Estimates, from a fitted model

# ML-estimated static dielectric constant ε(0); ML-estimated band gap [eV]; ML-estimated bulk modulus [GPa]; ML-estimated Debye temperature Θ_D [K]; ML-estimated highest phonon frequency [cm-1]
barium zinc tantalum oxide Ba3Zn2Ta4O15 | 25.6 3.98 120 353 874
calcium oxide Ca3O4 | 10.5 4.73 108 549 622
barium iridium lead oxide BaIr2PbO6 | 24.4 0.16 157 301 647
strontium tantalum sulfide Sr5Ta4S15 | 38.5 1.49 55 249 421
lead titanium tin oxide PbTi0.8Sn0.2O3 | 195 3.74 81 307 788
K3Co3GeF13 | 6.4 4.30 51 355 599
lead tin titanium oxide PbSn0.57Ti0.43O3 | 763 3.23 111 311 699
Ca3Tm3Ta7Ti3O31 | 28.0 3.76 152 432 880
BeGeP2 | 10.7 1.83 93 554 602
Mn4EuB3O10 | 11.9 2.26 132 470 1272
Cs2Nb2TeO8 | 28.4 3.48 52 270 909
strontium tantalum cobalt oxide Sr3Ta2CoO9 | 26.4 2.92 157 424 848
ScCu2NbO6 | 18.1 2.38 115 448 815
Na5Ge3BO10 | 7.1 4.53 58 422 1111
Eu2Ir2O6.93S0.07 | 16.8 0.89 205 364 699
praseodymium aluminum sulfide PrAlS3 | 19.4 2.73 83 352 445